Estimated by a model fitted to DFT

Formula; Method; Work of separation [J/m²]
P63/mmc Nb4AlC3(0001) on Pm-3m CoGa(110); ML-predicted r²SCAN+rVV10; 4.26